Estimates, from a fitted model

For each compound: ML-estimated formation enthalpy [eV per atom]; ML-estimated highest optical phonon frequency [cm⁻¹]; ML-estimated volume per atom [Å³/atom]; ML-estimated fusion temperature [K]; ML-estimated tensile modulus [GPa]
AlAg₆Sb₃ = -0.05, 236, 20.4, 890, 54
vanadium(V) chloride (VCl₅) (space group Pbcm) = -1.08, 517, 26.2, 320, 15.0
CoS₀.₈₁₈₈Se₀.₀₇₁₂ = -0.49, 377, 14.44, 1500, 154
Ga₂Os = -0.25, 286, 14.21, 1700, 267
Ag₀.₇₃₆Cu₀.₁₈₄Co₂.₀₇S₄ = -0.44, 403, 16.09, 1200, 90
Cs₂SO₃ = -1.94, 1014, 22.6, 950, 26.5
Eu₂Mo₀.₁₈W₂.₈₂O₁₂ = -2.70, 1002, 14.01, 1500, 109
GdIn₂ (space group P6/mmm) = -0.58, 179, 25.7, 1500, 80
ScPt₂ = -1.01, 262, 16.64, 2100, 227
hafnium(II) chloride (HfCl₂) = -1.79, 331, 21.2, 1200, 69
RbBrO4 (space group Pnma) = -0.50, 913, 17.98, 540, 19.9
BGa₃ = -0.02, 641, 15.33, 620, 122
Na0.1K1.9SiF6 = -3.41, 750, 14.56, 750, 25.6
LaCo₃ = -0.10, 267, 16.00, 1300, 79
Te₃Fe₂O₈ = -1.30, 760, 14.77, 1000, 55
Gd₀.₇₅Sm₀.₂₅CoO₂.₉₈₂ = -2.62, 681, 10.75, 2000, 239